Estimated by a model fitted to DFT

surrogate r2SCAN+rVV10 run on P-6m2 GaSe(0001) on Fm-3m Cs2SnCl6(111) finished: work of separation W_sep = 0.2 J/m^2
surrogate r2SCAN+rVV10 run on Pm-3m NbIr3(100) on I-42d CuInTe2(001) (remark: this method failed a lab check: work of separation) finished: work of separation W_sep = 3 J/m^2